# Learned estimates of DFT results for known or invented materials (not first-principles results)

CsNaHgSe2 in Cmme | ML-r2SCAN+rVV10 | hole mass: 1.50 m_e
Sb (0001)–MgAl$_{2}$O$_{4}$ (001) interface | ML-r2SCAN+rVV10 with HSE06 band edges | electron barrier: 3.76 eV